melt-quenched amorphous 65.3Al2O3–34.7SnO2 (mol%) was studied in ML-r²SCAN+rVV10 (remark: a learned potential made the glass), where its formation energy per atom (E_form) equals -2.82 eV per atom.
Cs5Al14Ag5 in P3m1, No. 156 was studied in ML-DFT (r2SCAN), where its formation energy per atom equals -0.04 eV per atom.
melt-quenched amorphous 88.8SiO2–9.2WO3–2Al2O3 (mol%) was studied in ML-r²SCAN+rVV10 (remark: a learned potential made the glass), where its formation energy per atom (E_form) equals -2.89 eV per atom.
Within ML-r²SCAN with HSE06 band edges, TiNi2Ga on Si(001) (remark: this method failed a lab check) is found to have an n-type Schottky barrier height of 0.38 eV.
Within ML-DFT (r2SCAN), melt-quenched amorphous 72.4Ta2O5–27.6HfO2 (mol%) (remark: a learned potential made the glass) is found to have a zero-frequency dielectric constant of 18.6.
The (10-2) surface of Zn2PdO4 in P21/m, No. 11 was studied in ML-DFT (r2SCAN), where its VBM depth below vacuum equals 5.82 eV.
Within ML-r²SCAN+rVV10 on a learned potential's paths, P migration by the interstitial mechanism in Ga2SbP in P-4m2 (path: the easiest) is found to have a migration barrier E_m of 0.78 eV.
amorphous As15Se62Te23 was studied in ML-r²SCAN+rVV10 (remark: a learned potential made the glass), where its tensile modulus equals 15.0 GPa.
melt-quenched amorphous 73.9SnO2–13.6In2O3–12.5GeO2 (mol%) was studied in ML-r²SCAN+rVV10 (remark: a learned potential made the glass), where its formation energy per atom (E_form) equals -1.75 eV per atom.
Within ML-HSE06+SOC, the ZnxCd1−xSe (x = 0.875)/In0.5Al0.375Ga0.125As0.875Sb0.125 interface on a (001) InAs substrate (remark: this method failed a lab check) is found to have a valence band step from the second layer to the first layer of -0.63 eV.
Within ML-r²SCAN+U, the (100) surface of AlGa2MoRu2O12 in Cmmm, No. 65 (from the bulk band edges) is found to have a VBM depth below vacuum of 6.97 eV.
Within ML-r²SCAN+rVV10, R-3m KErS2(10-14) on C2/m Sc2Si2O7(110) (remark: this method failed a lab check) is found to have a work of interfacial separation of 0.74 J m⁻².
GdTa3O6 in Pnma, No. 62 was studied in ML-DFT (r2SCAN), where its predicted energy band gap equals 1.24 eV.
Rb5Ce2Mn2Al3Fe3F30 in C2, No. 5 was studied in ML-r²SCAN+U and HSE06, where its electronic part of the relative permittivity (ε_el) equals 2.14.
Within ML-hybrid DFT (HSE06), the (110) surface of AgFe2AsS4 in Pmn21, No. 31 (from the bulk band edges) is found to have a VBM depth below vacuum of 5.89 eV.
Within ML-r²SCAN+rVV10, amorphous Sb22Mg24Se54 (remark: a learned potential made the glass) is found to have a material density of 4.62 g/cm^3.
Within ML-r²SCAN+rVV10, Na2AsTe2 in P212121, No. 19 is found to have a formation energy per atom of -0.65 eV per atom.
RuPt3Fe2 in Cmmm, No. 65 was studied in ML-DFT (r2SCAN), where its predicted energy band gap equals 0.00 eV.
Within ML-r²SCAN+rVV10, Ga6Ag6Sn2GeS18 in I-42m, No. 121 is found to have a formation energy per atom of -0.54 eV per atom.
Within ML-DFT (r2SCAN), the (130) surface of LuCO3 in C2/c, No. 15 is found to have a γ_surf of 0.72 J m⁻².
melt-quenched amorphous Ti83H17 (density 2.182 g/cm³) was studied in ML-r²SCAN+rVV10 (remark: a learned potential made the glass), where its tensile modulus equals 101 GPa.
Th3Mn6Fe4Ge3 in P1, No. 1 was studied in ML-hybrid DFT (HSE06), where its predicted energy band gap equals 0.00 eV.
A Mg atom occupying an Y lattice site in BaY4Si5O17 in P21/m, No. 11 was studied in ML-r²SCAN with HSE06 band edges (remark: further charges may be stable), where its (0/−) thermodynamic transition level above the valence band edge equals 1.71 eV.
Mg vacancy hopping in ordered MgTe0.75Se0.25 in P-43m, No. 215 (ion charge: 2, path: the easiest) was studied in ML-r²SCAN+rVV10 on a learned potential's paths, where its migration barrier E_m equals 0.69 eV.
Sr2NpSc3In12N18 in P1, No. 1 was studied in ML-DFT (r2SCAN), where its bulk modulus B equals 125 GPa.
Within an ML model of the study of adsorption in HSE06 (starting from r²SCAN's structures), the (112) surface of Na8Nb21Tc3N28F4 in P4/mmm, No. 123 is found to have an adsorption energy E_ads of CO calculated with the HSE06 hybrid functional of -2.07 eV.
Within ML-DFT (r2SCAN), Mg3Tl on an amorphous Al2O3 substrate (remark: a learned potential made the glass) is found to have a work per unit area to separate the interface without relaxation of 1.48 J m⁻².
Within ML-DFT (r2SCAN), Si3Ir2Se3 in R-3, No. 148 is found to have a r2SCAN electronic dielectric constant of 11.9.
MgGe8Te2 in P-3m1, No. 164 was studied in ML-r²SCAN+rVV10, where its predicted energy band gap equals 0.00 eV.
Within ML-DFT (r2SCAN), elpasolite Cs2NaErF6 is found to have an electron effective mass of 0.46 m_0.
An Er atom occupying a Ba lattice site in BaGeTeO6 in P-6c2, No. 188 (growth conditions giving the lowest defect formation energy) was studied in ML-r²SCAN with HSE06 band edges (remark: further charges may be stable), where its formation energy with the Fermi level at midgap equals 1.50 eV.
Within ML-DFT (r2SCAN), the (112) surface of Sr2Zn2Ga3Cu7Sn4Pd24 in P-4m2, No. 115 is found to have a γ_surf of 1.34 J m⁻².